At the ML-r2SCAN meta-GGA level, Mg2Si3HgP6 in Cmc21 shows an effective hole mass of 0.76 m_0.

At the ML-r²SCAN+U level, Tl6V4Cd3Cu5O20 in P21 shows an effective hole mass of 10.5 m_0.

According to ML-r²SCAN+rVV10, Cl5 P1 Sr4 in C2/m has an effective hole mass of 1.33 m_0.

According to ML-r2SCAN meta-GGA, LuBiCl6 in R3 has an effective hole mass of 3.8 m_0.

At the ML-r²SCAN+rVV10 level, Br5 Ca2 in P21/m shows an effective hole mass of 3.17 m_0.

According to ML-r²SCAN+rVV10, Cl4 Fr1 K2 Rb1 in P2/m has an effective hole mass of 3.8 m_0.

At the ML-r²SCAN+rVV10 level, Cl2 Cu2 Ge1 H16 O10 P8 in C2/c shows an effective hole mass of 9.8 m_0.

At the ML-r2SCAN meta-GGA level, H3 O6 Ru1 Sr2 in C2/m shows an effective hole mass of 7.8 m_0.